Estimates, from a fitted model

# ML-estimated lattice parameter a [Angstrom]
ErHg3 (P63/mmc) | 6.151
Cs4Br2O (I4/mmm) | 5.689
Mn0.6Sb0.4O2 (P42/mnm) | 4.667
BaSr2C2O6F2 (R-3m) | 5.688
As1.74H2.26 (R-3m) | 9.95
Dy0.2Y0.8Sn5Ru (P4/mmm) | 6.269
Rb4Ag6S5 (P-62c) | 9.41
RbDyCO5 (P63/mmc) | 5.648
La5Fe3Cl (P63/mcm) | 10.19
Sr3Cr2N6 (I4/mmm) | 4.589
ZnV4O9 (P4/n) | 7.51
EuGe4Pt4 (P42/n) | 8.81
H2GeI2 (R-3m) | 7.27
K2ZnNiC6S6 (Fm-3m) | 11.06
AuGa9Ge0.8Ni0.2 (P63/mmc) | 7.05
Y5.024Si2.3788Zn0.1252Al0.472 (P63/mcm) | 9.59
NaPbN (P63mc) | 3.493
K2CuCl4 (P4/mmm) | 5.343
TaTeHS6 (Fd-3m) | 9.75
PrAl12Os4 (Im-3) | 8.77
CaIn2.1Si0.9 (Pm-3m) | 5.665
BaFe2O9 (P6/mmm) | 7.54
TmAgP2 (P4/nmm) | 3.867
NbSe0.84S1.16 (P63/mmc) | 3.317